Estimates for ideal, clean interfaces

compound; theory; remark; work of separation (WoS) [J m-2]
PtTe(0001) (R-3m) deposited on La4O4Se3(100) (Amm2); surrogate r²SCAN+rVV10; this method failed a lab check: work of separation; 0.4
PdCoO2(01-15) (R-3m) deposited on YbSi2(11-20) (P6/mmm); surrogate r²SCAN+rVV10; -; 3.1
P6/mmm ThNi2(10-10) on Im-3 IrP3(110); surrogate r²SCAN+rVV10; this method failed a lab check: work of separation; 4.1
CaZrO3(001) (Pnma) deposited on LaTaO4(001) (P21/c); surrogate r²SCAN+rVV10; -; 1.5
Pd3Sn(111) (Pm-3m) deposited on MoO2(010) (P21/c); surrogate r²SCAN+rVV10; -; 1.2
TaNi3(001) (Pmmn) deposited on Ag3Sn(100) (Pmmn); surrogate r²SCAN+rVV10; -; 2.9
TiAl(001) (P4/mmm) deposited on CoF2(101) (P42/mnm); surrogate r²SCAN+rVV10; this method failed a lab check: work of separation; 3.3
HfO2(001) (P42/nmc) deposited on CdSe(10-10) (P63mc); surrogate r²SCAN+rVV10; -; 0.8
ZrNi3(0001) (P63/mmc) deposited on ZnTiO3(0001) (R-3); surrogate r²SCAN+rVV10; this method failed a lab check: work of separation; 2.7
Ti6O(0001) (P-31c) deposited on CuI(111)A (F-43m); surrogate r²SCAN+rVV10; this method failed a lab check: work of separation; 1.5
La2O2Se(0001) (P-3m1) deposited on Na2Se(111) (Fm-3m); surrogate r²SCAN+rVV10; -; 0.4
Co2MnSi(111) (Fm-3m) deposited on K2PdCl6(111) (Fm-3m); surrogate r²SCAN+rVV10; this method failed a lab check: work of separation; 1.9
Cmcm VB(010) on P-6m2 WC(10-11); surrogate r²SCAN+rVV10; -; 5.2
LaZn(111) (Pm-3m) deposited on AgI(110) (F-43m); surrogate r²SCAN+rVV10; this method failed a lab check: work of separation; 1.7
SrY2O4(100) (Pnma) deposited on Zn2V2O7(110) (C2/m); surrogate r²SCAN+rVV10; -; 0.9
Ni3Ge(110) (Pm-3m) deposited on VTc(100) (Pm-3m); surrogate r²SCAN+rVV10; -; 5.3
Tb(10-11) (P63/mmc) deposited on TiAlN2(001) (P4/mmm) [rock salt (100)]; surrogate r²SCAN+rVV10; -; 2.4
CuInSe2(101) (I-42d) deposited on Ba2HfS4(110) (I4/mmm); surrogate r²SCAN+rVV10; -; 0.7
MoN(10-10) (P63mc) deposited on TiRu(110) (Pm-3m); surrogate r²SCAN+rVV10; -; 4.4
IrSi(010) (Pnma) deposited on TaSi2(0001) (P6422); surrogate r²SCAN+rVV10; -; 3.8
I4/mmm Rb2CaH4(001) on P4mm PbTiO3(100); surrogate r²SCAN+rVV10; -; 0.6
Pm-3m PaIr3(110) on Pmmn TaNi3(010); surrogate r²SCAN+rVV10; -; 5
V(110) (Im-3m) deposited on NbIr(101) (P4/mmm); surrogate r²SCAN+rVV10; -; 5.5
Ca(111) (Fm-3m) deposited on CaS(100) (Fm-3m); surrogate r²SCAN+rVV10; this method failed a lab check: work of separation; 0.5
NbGa3(001) (I4/mmm) deposited on HfB2(0001) (P6/mmm); surrogate r²SCAN+rVV10; -; 4.6
PdSi(101) (Pnma) deposited on In(101) (I4/mmm); surrogate r²SCAN+rVV10; -; 1.7
Ti5Si4(101) (P41212) deposited on RuGe(100) (P213); surrogate r²SCAN+rVV10; this method failed a lab check: work of separation; 3.6
HoTl(110) (Pm-3m) deposited on La2O3(01-11) (P-3m1); surrogate r²SCAN+rVV10; this method failed a lab check: work of separation; 1.4
Fd-3m YRh2(110) on P-3m1 MgI2(0001); surrogate r²SCAN+rVV10; this method failed a lab check: work of separation; 0.7
Fm-3m Li2S(110) on Fd-3m ZnGa2O4(110); surrogate r²SCAN+rVV10; -; 1.3
InTe(110) (Fm-3m) deposited on Nb3Sn(110) (Pm-3n); surrogate r²SCAN+rVV10; -; 2.7
BeSiN2(010) (Pna21) deposited on Sr2Ge(100) (Pnma); surrogate r²SCAN+rVV10; -; 1.5